{"compound": "tetragonal Sc2CoZn8", "space_group": "P4/mmm", "method": "ML-r²SCAN", "elastic stiffness constant C66 [GPa]": 44}
{"compound": "orthorhombic Pu3SnTe4", "space_group": "Cmmm", "method": "ML-r2SCAN+rVV10", "elastic stiffness constant C66 [GPa]": 18}
{"compound": "orthorhombic Ta3Co2Fe3", "space_group": "Immm", "method": "ML-r²SCAN", "elastic stiffness constant C66 [GPa]": 107}
{"compound": "tetragonal Sc5GaS8", "space_group": "I-4", "method": "ML-r2SCAN+rVV10", "elastic stiffness constant C66 [GPa]": 32}